Estimated by a model fitted to DFT

ML-estimated DFT (r2SCAN) run on Si in Fd-3m, B migration by the interstitial mechanism, diamond-cubic, charge +3 finished: migration barrier = 0.43 eV
surrogate hybrid DFT (HSE06) run on 4H-SiC, Li–vacancy pair moving on the Si sublattice, -3 charge state finished: migration barrier = 3.69 eV
ML-DFT (r2SCAN) run on HfO2 in Pca21, Co migration by the interstitial mechanism, polar orthorhombic, charge +1 finished: migration barrier = 1.98 eV
ML-DFT (r2SCAN) run on ZrO2 in P21/c, As migration by the interstitial mechanism, monoclinic, charge +3 finished: migration barrier = 3.02 eV
surrogate hybrid DFT (HSE06) run on zincblende AlAs, interstitial W (Wᵢ) diffusion, neutral finished: migration barrier = 1.72 eV
surrogate DFT (r2SCAN) run on zincblende ZnSe, interstitial C (Cᵢ) diffusion, -1 charge state finished: migration barrier = 0.84 eV
ML-predicted hybrid DFT (HSE06) run on BeO in P63mc, Br migration by the interstitial mechanism, wurtzite, charge +1 finished: migration barrier = 1.9 eV
surrogate DFT (r2SCAN) run on wurtzite ZnO, interstitial C (Cᵢ) diffusion, neutral finished: migration barrier = 1.45 eV
estimated DFT (r2SCAN) run on corundum Al₂O₃, interstitial As (Asᵢ) diffusion, +1 charge state finished: migration barrier = 2.28 eV
ML-DFT (r2SCAN) run on GaN in P63mc, Ru migration by the interstitial mechanism, wurtzite, charge +3 finished: migration barrier = 1.92 eV
estimated hybrid DFT (HSE06) run on rhombohedral LaAlO₃, interstitial N (Nᵢ) diffusion, -3 charge state finished: migration barrier = 1.72 eV
ML-DFT (r2SCAN) run on BN in F-43m, Co migration by the interstitial mechanism, zinc-blende, charge +3 finished: migration barrier = 3.11 eV
ML-predicted DFT (r2SCAN) run on orthorhombic YF₃, S–vacancy pair moving on the F sublattice, +2 charge state finished: migration barrier = 1.27 eV
ML-predicted DFT (r2SCAN) run on diamond-cubic Ge, interstitial Ni (Niᵢ) diffusion, +2 charge state finished: migration barrier = 0.41 eV
estimated DFT (r2SCAN) run on WS2 in P63/mmc, Si migration by the interstitial mechanism, bulk 2H, charge -2 finished: migration barrier = 1.09 eV
surrogate hybrid DFT (HSE06) run on cuprite Cu₂O, interstitial Au (Auᵢ) diffusion, -1 charge state finished: migration barrier = 0.36 eV